These calculated values have been blurred a little, so none is exact

alpha-Al2O3 (R-3c), substitutional Be on the Al sublattice | approximate HSE06 | location of ε(0/-1) above the valence band edge 1.45 eV
4H-SiC (P63mc), vanadium (V, which isn't a vacancy) on Si's site next to a vacancy of Si | approximate HSE06 (remark: vanadium_Si–v_Si(0) can rearrange into a lower defect; vanadium_Si–v_Si can rearrange into a lower defect; v_Si can rearrange into a lower defect) | binding energy Eb for neutral pair from neutral constituents (energy cost of separating the pair) 1.12 eV
wurtzite GaN, +3 state of Ti interstitial, unpaired electrons: 1 | approximate r2SCAN | energy barrier for diffusion (excluding formation) (within the (0 0 1) plane) 2.19 eV
Hf0.5Zr0.5O2 in hafnia's polar orthorhombic form, with Hf and Zr in alternate (001) planes, Si_Hf-V_O pair | approximate HSE06 | transition level above valence band (+2/0) 4.38 eV